# ML estimates for materials that may not exist

When a (001)-oriented surface of potassium aluminum oxide KAl3O5 (#12) is calculated with ML-r²SCAN+rVV10, the surface energy is 1.3 J/m2.

When a (001)-oriented surface of titanium carbide Ti2C3 (#137) is calculated with ML-DFT (r2SCAN), the surface energy is 1.6 J/m2.

We ran ML-DFT (r2SCAN) on a (101)-oriented surface of thallium radium vanadium sulfide TlRaVS4 (#42) and found that its surface energy is 0.2 J/m2.

We ran ML-DFT (r2SCAN) on the Ba8Se8MoTe7O48 (2-1-12) surface (#149) and found that its surface energy is 0.5 J/m2.

When the (0001) surface of Nd12Pt7In (P63/m) is calculated with ML-DFT (r2SCAN), the surface energy is 0.9 J/m2.

We ran ML-DFT (r2SCAN) on the calcium molybdenum oxide (011) surface (#60) and found that its surface energy is 0.5 J/m2.

When a (21-31)-oriented surface of barium rhodium sulfide Ba8Rh3S (#166) is calculated with ML-r²SCAN+rVV10, the surface energy is 0.4 J/m2.

We ran ML-DFT (r2SCAN) on a (201)-oriented surface of strontium rhodium tantalum oxide Sr4RhTaO8 (#65) and found that its surface energy is 1.3 J/m2.

When the silver metagermanate (101) surface (#19) is calculated with ML-DFT (r2SCAN), the surface energy is 0.7 J/m2.

We ran ML-DFT (r2SCAN) on a (10-1)-oriented surface of Ba-Na-Mg-Zn compound Ba3NaMg3Zn12 (#11) and found that its surface energy is 0.7 J/m2.

When the SiVO3 (01-12) surface (#148) is calculated with ML-DFT (r2SCAN), the surface energy is 1.5 J/m2.

When a (100)-oriented surface of scandium tungsten carbide Sc5W2C7 (#65) is calculated with ML-r²SCAN+rVV10, the surface energy is 2.3 J/m2.

When a (101)-oriented surface of vanadium iron phosphide VFe3P2 (#31) is calculated with ML-DFT (r2SCAN), the surface energy is 2.0 J/m2.

We ran ML-DFT (r2SCAN) on a (111)-oriented surface of Cr-Ru compound CrRu3 (#221) and found that its surface energy is 2.4 J/m2.

When the V2CN (211) surface (#227) is calculated with ML-DFT (r2SCAN), the surface energy is 2.1 J/m2.

We ran ML-DFT (r2SCAN) on a (20-21)-oriented surface of iron selenide Fe3Se (#191) and found that its surface energy is 0.7 J/m2.